Compound & Space group & Case & Functional & Remark & Result \\
\hline
tetragonal TaO$_{2}$(100)/tetragonal AgTcO$_{4}$(001) & - & - & ML-r2SCAN+rVV10 with HSE06 band edges & this method failed a lab check & n-type Schottky barrier height 0.21 eV \\
pyrite-type PtAs$_{2}$(100)/tetragonal MgF$_{2}$(100) stack & - & - & ML-r2SCAN+rVV10 with HSE06 band edges & - & VBO (PtAs$_{2}$ − MgF$_{2}$) 5.69 eV \\
C$_{14}$H$_{18}$N$_{4}$O$_{2}$ & P$\bar{1}$ & - & ML-r2SCAN+rVV10 & - & conduction-band effective mass 4.8 m0 \\
RaSiO3 & R-3m & Ra vacancy, in the growth that favours it most & ML-r2SCAN with HSE06 band edges & further charges may be stable & midgap formation energy -0.31 eV \\
Si/SiGe (Ge content 18.75%) heterojunction, strained to Si$_{0.25}$Ge$_{0.75}$ (001) & - & - & ML-HSE06 with spin–orbit coupling & this method failed a lab check & VBO (Si − Si$_{0.8125}$Ge$_{0.1875}$) -0.09 eV \\
Mn4Cr8Ge3Si & Pm & - & ML-r2SCAN & - & enthalpy of formation -0.07 eV per atom \\
La$_{3}$Sr$_{2}$Cr$_{4}$ & C2/m & - & ML-r2SCAN & - & estimated E$_{gap}$ 0.00 eV \\
BaZrO3/Sr0.5Pb0.5Zr0.75Sn0.25O3 on KTaO3(001) & - & - & an ML model of a dielectric-dependent hybrid with spin–orbit coupling & this method failed a lab check & CBO (Sr$_{0.5}$Pb$_{0.5}$Zr$_{0.75}$Sn$_{0.25}$O$_{3}$ − BaZrO$_{3}$) 0.12 eV \\
interface between a-SiZrS$_{4}$ and WSe$_{2}$ monolayer & - & - & ML-r2SCAN with hybrid band edges & a learned potential made the glass; this method failed a lab check & CBO (SiZrS$_{4}$ − WSe$_{2}$) 0.51 eV \\
orthorhombic YSi(001)/orthorhombic LaScO$_{3}$(001) & - & - & ML-r2SCAN+rVV10 with HSE06 band edges & this method failed a lab check & n-type Schottky barrier height 1.91 eV \\
Sc3ZrO & R3m & O migration by the vacancy mechanism, path: the easiest & ML-r2SCAN on a learned potential's paths & - & migration barrier E$_{m}$ 2.49 eV \\
WUO$_{6}$ & P2$_{1}$/c & - & ML-r2SCAN+rVV10 & - & shear modulus μ 36.7 GPa \\
yttrium ruthenate (Y$_{2}$Ru$_{2}$O$_{7}$) & Fd$\bar{3}$m & neutral Y vacancy (VY), Y-rich & ML-r2SCAN & - & energy of formation 9.42 eV \\
MgPt/a-ZrO$_{2}$ interface & - & - & ML-r2SCAN & a learned potential made the glass & work of separation W$_{sep}$ without relaxation 2.23 J m⁻² \\
AgHg$_{2}$AlTe$_{4}$ & I$\bar{4}$2m & interstitial Se ($\mathrm{Se_{i}}$), in the growth that favours it most & ML-r2SCAN+rVV10 with HSE06 band edges & further charges may be stable & midgap formation energy 1.67 eV \\
Na$_{2}$SnTl$_{2}$S$_{6}$ & C2/m & - & ML-HSE06 & - & estimated E$_{gap}$ 1.83 eV \\
Ca4Hf3PuN8 & R-3m & - & ML-r2SCAN & - & conduction-band effective mass 0.70 m0 \\
K$_{3}$Ba$_{3}$Mg$_{2}$Pb$_{3}$F$_{25}$ & P1 & (1$\bar{3}$1)-oriented surface, from the bulk band edges & ML-r2SCAN & - & ionization potential (IP) 9.04 eV \\
orthorhombic LaYO$_{3}$(110)/rhombohedral AgScO$_{2}$(0001) stack & - & - & ML-r2SCAN+rVV10 & this method failed a lab check & work of separation (WoS) 1.86 J m⁻² \\
Mg$_{3}$C$_{2}$N & Immm & (105)-oriented surface & ML-RPBE & - & ΔE_OOH* (RPBE) 2.35 eV \\
V(110) on NiSi(111) (MnP structure) & - & - & ML-r2SCAN+rVV10 & this method failed a lab check & interfacial cleavage energy 4.54 J m⁻² \\
TaCo2Ga on GaN(000-1) & - & - & ML-r2SCAN with HSE06 band edges & this method failed a lab check & n-type Schottky barrier height 0.81 eV \\
Li in Ru at 400 K & - & - & ML-r2SCAN & - & free energy change per solute atom on segregation from the bulk to grain boundaries -0.53 eV \\
tetragonal intermetallic Ca₃HoPd₄(114) surface & P4/mmm, no. 123 & - & ML-r2SCAN & - & surface energy 0.92 J m⁻² \\